# Properties predicted by machine learning for real and hypothetical materials (not calculations)

According to an ML model of an optimally tuned hybrid with spin-orbit coupling, C12H9NO3 (P-1) has a predicted band gap of 4.18 eV.

According to ML-PBEsol, Sc6Ti2In3Se4 (Pm) has a predicted band gap of 0.00 eV.

According to ML-r2SCAN, La5GePt2Rh5 (C2/m) has a K0 of 104 GPa.

According to ML-r2SCAN, the (001) surface of TaFeCaO5 (C2/c) (from the bulk band edges) has an ionization potential of 6.80 eV.

At the ML-r2SCAN level, monopotassium phosphoramidate (P2_1/c) shows an ε(0) of 5.64.

At the ML-r²SCAN+rVV10 level, Hg3Rb3H2BrF6 (Cmcm) shows a conduction-band effective mass of 0.53 m_e.

According to ML-r2SCAN, a CaGe2 contact to Ga2AsSb(001) has an interfacial energy of -0.24 J m-2.

At the ML-r²SCAN+rVV10 with HSE06 band edges level, P63mc ZnO(11-20) on Cmcm InVO4(112) shows a valence band offset of the film with respect to the substrate of 1.20 eV.

At the ML-r²SCAN+rVV10 with HSE06 band edges level, P6_3/mmc Sr(10-11)/C2/m In2Si2O7(010) (remark: this method failed a lab check) shows an electron Schottky barrier of 0.34 eV.

According to ML-r²SCAN+rVV10, amorphous Si67C33 at 2.428 g/cm³ (remark: a learned potential made the glass) has a per-atom formation energy of 0.29 eV per atom.

At the ML-r2SCAN level, InLaN2 (P2_12_12_1) shows an optical dielectric constant of 7.56.

According to ML-HSE06, the (11-23) surface of TiMgIn2O6 (P321) (from the bulk band edges) has an ionization potential of 8.06 eV.